{"compound": "RbNaTe", "space_group": "Pnma", "system": "bromine atom occupying a tellurium lattice site", "method": "ML-HSE06", "remark": "further charges may be stable", "transition level below conduction band (+1/0) [eV]": 0.06}